| crystal | symmetry | system | method | remark | result |
|---|---|---|---|---|---|
| cubic ScIr4In | F-43m, cubic | neutral missing Ir atom, Ir-rich conditions | ML-r2SCAN | - | defect formation energy 0.85 eV |
| AlCd on amorphous HfO2 | - | - | ML-r2SCAN | a learned potential made the glass | unrelaxed work of separation 1.55 J/m² |